Estimated by a model fitted to DFT

compound & method & remark & work of separation [J/m²] \\
\hline
Pm-3m RuAl(111) on Pm-3m ScRh3(111) & estimated r²SCAN+rVV10 & - & 4.11 \\
Mo$_{2}$C(101) with an Al$_{3}$Sc(111) overlayer & estimated r²SCAN+rVV10 & this method has passed no lab check, and failed one on pairs that react & 3.45 \\
cubic Co$_{2}$MnGa(110)/hexagonal Mg(0001) stack & estimated r²SCAN+rVV10 & - & 2.47 \\
cubic Rh(111)/cubic BaO(100) stack & estimated r²SCAN+rVV10 & this method failed a lab check: work of separation & 1.14 \\
hexagonal LiPd(0001)/cubic ZnSe(110) stack & estimated r²SCAN+rVV10 & this method failed a lab check: work of separation & 1.21 \\
Fm-3m NiSi2(110) on Fm-3m NaI(110) & estimated r²SCAN+rVV10 & this method failed a lab check: work of separation & 0.33 \\
cubic ZrN(100)/tetragonal TiAl(101) stack & estimated r²SCAN+rVV10 & - & 2.19 \\
hexagonal ScB$_{2}$(0001)/hexagonal Nb$_{2}$AlC(0001) stack & estimated r²SCAN+rVV10 & - & 8.75 \\
P42/mmc PtS(101) on Fm-3m K2Te(111) & estimated r²SCAN+rVV10 & - & 0.42 \\
Pm-3m SrTl(110) on I4/mmm Pt2Si(112) & estimated r²SCAN+rVV10 & - & 2.74 \\
orthorhombic NiGe(101)/rhombohedral RbLuSe$_{2}$(10$\bar{1}$4) stack & estimated r²SCAN+rVV10 & this method failed a lab check: work of separation & 0.92 \\
tetragonal CoPt(101)/rhombohedral Ti$_{8}$C$_{5}$(01$\bar{1}$5) stack & estimated r²SCAN+rVV10 & - & 3 \\
hexagonal Nb$_{2}$GaC(0001)/tetragonal Ti$_{2}$N(110) stack & estimated r²SCAN+rVV10 & - & 4.16 \\
Pnma TiB(001) on Fm-3m AcH2(110) & estimated r²SCAN+rVV10 & - & 1.72 \\
tetragonal Nb$_{3}$B$_{2}$(100)/cubic NaBr(100) stack & estimated r²SCAN+rVV10 & this method failed a lab check: work of separation & 0.7 \\
tetragonal AgGaTe$_{2}$(110)/hexagonal BN(0001) stack & estimated r²SCAN+rVV10 & - & 0.24 \\
rhombohedral PtCoO$_{2}$(01$\bar{1}$2)/cubic PbS(110) stack & estimated r²SCAN+rVV10 & this method failed a lab check: work of separation & 1.15 \\
cubic CoAl(110)/cubic Al(100) stack & estimated r²SCAN+rVV10 & - & 3.41 \\
tetragonal Pr$_{2}$O$_{2}$Te(101)/tetragonal BaTiO$_{3}$(110) stack & estimated r²SCAN+rVV10 & - & 0.83 \\
P21/m ZrS3(001) on Fm-3m BaTe(100) & estimated r²SCAN+rVV10 & - & 0.34 \\
Pm-3m TbMg(100) on Fm-3m Cs2SnCl6(100) & estimated r²SCAN+rVV10 & this method failed a lab check: work of separation & 1.06 \\
MoB$_{2}$(10$\bar{1}$4) with a Rh(111) overlayer & estimated r²SCAN+rVV10 & this method has passed no lab check, and failed one on pairs that react & 4.34 \\
monoclinic MoTe$_{2}$(001)/cubic HfN(100) stack & estimated r²SCAN+rVV10 & - & 1.48 \\
I41/amd BaCu2O2(100) on P-3m1 Er2O2Se(0001) & estimated r²SCAN+rVV10 & - & 0.9 \\
P63/mmc ZrNi3(10-10) on Fm-3m TiC(100) & estimated r²SCAN+rVV10 & - & 3.24 \\
Cu3Au(111) on Nb2O5(111) (B-type pentoxide structure) & estimated r²SCAN+rVV10 & this method failed a lab check: a work of adhesion's change between two substrates & 0.89 \\
cubic YbIn(110)/tetragonal Nb$_{21}$S$_{8}$(110) stack & estimated r²SCAN+rVV10 & - & 2.75 \\
TaN(10$\bar{1}$1) (P$\bar{6}$m2)/trigonal Ba$_{5}$Ta$_{4}$O$_{15}$(0001) stack & estimated r²SCAN+rVV10 & this method failed a lab check: work of separation & 1.4 \\
hexagonal Zn(0001)/hexagonal Hf(10$\bar{1}$1) stack & estimated r²SCAN+rVV10 & - & 2.94 \\
Fm-3m DyH2(110) on Pnma NiSi(111) & estimated r²SCAN+rVV10 & - & 2.59 \\
cubic HfMo$_{2}$(111)/trigonal BeF$_{2}$(10$\bar{1}$0) stack & estimated r²SCAN+rVV10 & this method failed a lab check: work of separation & 1.39 \\
I4/mmm NbPd3(112) on P6/mmm YGa2(0001) & estimated r²SCAN+rVV10 & - & 3.1 \\